Estimated by a model fitted to DFT

formula & theory & remark & work of separation per unit area [J m-2] \\
\hline
P63/mmc Ru(0001) on I4/mmm TiAl3(001) & ML-predicted r2SCAN+rVV10 & - & 4.9 \\
P-62m TaN(10-10) on I4/mcm Nb5Ge3(101) & ML-predicted r2SCAN+rVV10 & - & 4.6 \\
film of Pa$\bar{3}$ RuSe$_2$(100) on P$\bar{4}$m2 AlInAs$_2$(100) [zincblende (110)] & ML-predicted r2SCAN+rVV10 & - & 1.2 \\
film of Fm$\bar{3}$m LaSe(100) on Pm$\bar{3}$m LaB$_6$(111) & ML-predicted r2SCAN+rVV10 & - & 1.2 \\
film of Pm$\bar{3}$m Ca$_3$SnO(110) on Fm$\bar{3}$m CdF$_2$(110) & ML-predicted r2SCAN+rVV10 & - & 2.3 \\
film of I4/mmm TiGa$_3$(112) on C2/c Y$_2$MoO$_6$(010) & ML-predicted r2SCAN+rVV10 & this method failed a lab check: work of separation & 1.8 \\
P4/nmm HfSiS(001) on P42/mnm RuO2(101) & ML-predicted r2SCAN+rVV10 & - & 0.7 \\
film of P$\bar{6}$m2 TaN(10$\bar{1}$0) on C2/m Ga$_2$O$_3$(100) & ML-predicted r2SCAN+rVV10 & this method failed a lab check: work of separation & 2.3 \\
film of F$\bar{4}$3m InSb(110) on Pnma NdRhO$_3$(001) & ML-predicted r2SCAN+rVV10 & - & 1.2 \\
film of Im$\bar{3}$m W(110) on P2$_1$/m TaSe$_3$(001) & ML-predicted r2SCAN+rVV10 & - & 2.4 \\
Fd-3m ZrMo2(111) on Fm-3m K2Se(111) & ML-predicted r2SCAN+rVV10 & this method failed a lab check: work of separation & 1.3 \\
film of I4/mmm MoSi$_2$(101) on P$\bar{3}$m1 Ag$_2$F(01$\bar{1}$1) & ML-predicted r2SCAN+rVV10 & - & 2.1 \\